Estimates for ideal, clean interfaces

When germanium telluride (100) [Fm-3m] on a beryllium telluride (100) [F-43m] substrate is calculated with surrogate r2SCAN+rVV10, the interface separation energy is 0.45 J/m². We ran surrogate r2SCAN+rVV10 on sodium phosphide (10-10) [P6_3/mmc] on an aluminum fluoride (0001) [R-3c] substrate and found that its interface separation energy is 0.79 J/m². We ran surrogate r2SCAN+rVV10 on Pm-3m Ni3Ge(111) on C2/c BiO2(100) (remark: this method failed a lab check: work of separation) and found that its interface separation energy is 1.09 J/m². When Mo3Ge (100) [Pm-3n] on a PtAl (111) [P2_13] substrate is calculated with surrogate r2SCAN+rVV10, the interface separation energy is 4.04 J/m². We ran surrogate r2SCAN+rVV10 on F-43m GaAs(111)B on R-3m Cs2O(0001) and found that its interface separation energy is 0.56 J/m². We ran surrogate r2SCAN+rVV10 on the platinum (001)/lithium carbonate (001) (zabuyelite structure) interface (remark: this method failed a lab check: a work of adhesion's change between two substrates) and found that its work of interfacial separation per unit area is 0.53 J/m². We ran surrogate r2SCAN+rVV10 on copper (100) [Fm-3m] on a zirconia (210) [Pca2_1] substrate (remark: this method failed a lab check: work of separation) and found that its interface separation energy is 1.2 J/m². When LaZn (110) [Pm-3m] on a silver bromide (100) [Fm-3m] substrate is calculated with surrogate r2SCAN+rVV10 (remark: this method failed a lab check: work of separation), the interface separation energy is 1.7 J/m².